Machine-learning estimates, not calculations

hafnon, HfSiO4, Nb on Hf's site next to Y on Hf's site by surrogate HSE06 => binding energy for E_F pinned at mid-gap 0.35 eV
wurtzite AlN, Fe_Al-P_Al pair by ML-estimated HSE06 => complex binding energy, Fe_Al(-1) + P_Al(+2) → Fe_Al–P_Al(+1) 1.35 eV
h-BN (P63/mmc), nearest-neighbour pair of substitutional F on the N site and Cu at an interstitial site by ML-predicted HSE06 => binding energy for F_N(0) + Cu_i(0) → F_N–Cu_i(0) 2.62 eV
wurtzite GaN, single K interstitial immediately neighbouring the Sn-on-Ga substitution by ML-estimated HSE06 => binding energy evaluated at the valence band's top -0.45 eV
silicon, single Pd atom replacing Si next to an extra Co atom between lattice sites by ML-predicted HSE06 => binding energy of the +1 complex 0.6 eV
4H-SiC, Al_Si-Cl_i pair by ML-HSE06 => fixed-charge binding energy (q = -2) 0 eV
monoclinic HfO2 (P21/c), B on Hf's site next to Ti on Hf's site by estimated HSE06 => association energy for B_Hf(-1) + Ti_Hf(-1) → B_Hf–Ti_Hf(-2) 0.1 eV
monoclinic ZrO2, F on O's site next to interstitial Cu by ML-predicted HSE06 => fixed-charge binding energy (q = +3) -0.35 eV
rutile SnO2 (P42/mnm), Na on the Sn sublattice with the Sn_i defect as its nearest neighbour by ML-estimated HSE06 => association energy for Na_Sn(-3) + Sn_i(+4) → Na_Sn–Sn_i(+1) 5.13 eV
zinc-blende GaAs, Mn replacing a Ga atom next to interstitial Mn by estimated HSE06 => binding energy (positive if they attract) (Mn_Ga(-1) + Mn_i(+1) → Mn_Ga–Mn_i(0)) 0.97 eV
α-Al2O3, single As atom replacing Al immediately neighbouring Te occupying one O site by ML-HSE06 => binding energy (positive if they attract) (between neutral defects) 1.05 eV
alpha-quartz SiO2 (P3221), Ge_Si substitutional defect and one Ag atom in place of a host Si atom on neighbouring sites by ML-estimated HSE06 => binding energy with pair and constituents neutral 0.28 eV
β-Ga2O3, Te at a site normally held by O and one C atom in place of a host O atom on neighbouring sites by ML-predicted HSE06 => binding energy with pair and constituents neutral 1 eV
hexagonal La2O3, F on the O sublattice paired with P occupying one La site at nearest-neighbour distance by ML-HSE06 => charge-conserving binding energy for F_O(-1) + P_La(-3) → F_O–P_La(-4) 0.98 eV
β-Si3N4 (P63/m), Zr on Si's site next to interstitial vanadium (V, which isn't a vacancy) by ML-predicted HSE06 => binding energy (positive if they attract) (Zr_Si(0) + vanadium_i(+2) → Zr_Si–vanadium_i(+2)) 0.38 eV
bixbyite In2O3, nearest-neighbor pair of Sb in place of one In atom and N at an O site by ML-predicted HSE06 => reaction energy gain for N_O(+1) + Sb_In(+2) → N_O–Sb_In(+3) -0.32 eV